## potassium tantalate/La$_{0.5}$Y$_{0.5}$ScO$_{3}$ heterostructure on SrZr$_{0.75}$Ge$_{0.25}$O$_{3}$(001)
an ML model of a dielectric-dependent hybrid+SOC results
remark: this method failed a lab check
CBO (second layer − the first layer): 2.55 eV

## calcium zirconate/Ba$_{0.5}$Sr$_{0.5}$Zr$_{0.25}$Sn$_{0.75}$O$_{3}$ heterostructure on SrTiO$_{3}$(001)
an ML model of a dielectric-dependent hybrid+SOC results
remark: this method failed a lab check
CBO (second layer − the first layer): -1.05 eV

## lead titanate/Sr$_{0.5}$Pb$_{0.5}$HfO$_{3}$ heterostructure on NaNbO$_{3}$(001)
an ML model of a dielectric-dependent hybrid+SOC results
remark: this method failed a lab check
CBO (second layer − the first layer): 1.22 eV

## KNbO3/PbZr0.5Sn0.5O3 on PbZr0.75Sn0.25O3(001)
an ML model of a dielectric-dependent hybrid+SOC results
remark: this method failed a lab check
CBO (second layer − the first layer): 1.22 eV

## Sr$_{0.5}$Ca$_{0.5}$ZrO$_{3}$/silver tantalate heterostructure on Sr$_{0.5}$Ca$_{0.5}$SnO$_{3}$(001)
an ML model of a dielectric-dependent hybrid+SOC results
remark: this method failed a lab check
CBO (second layer − the first layer): -1.69 eV

## PbZr0.75Ti0.25O3/SrZr0.75Ti0.25O3 on SrZrO3(001)
an ML model of a dielectric-dependent hybrid+SOC results
remark: this method failed a lab check
CBO (second layer − the first layer): 0.36 eV

## BaZr$_{0.75}$Ti$_{0.25}$O$_{3}$/Sr$_{0.5}$Pb$_{0.5}$SnO$_{3}$ heterostructure on KTaO$_{3}$(001)
an ML model of a dielectric-dependent hybrid+SOC results
remark: this method failed a lab check
CBO (second layer − the first layer): -0.34 eV

## β-Al$_{0.75}$In$_{0.5}$Ga$_{0.75}$O$_{3}$/β-In$_{0.25}$Ga$_{1.75}$O$_{3}$ heterostructure on β-Al$_{1.5}$In$_{0.25}$Ga$_{0.25}$O$_{3}$($\bar{2}$01)
an ML model of a dielectric-dependent hybrid+SOC results
remark: this method failed a lab check
CBO (second layer − the first layer): -0.21 eV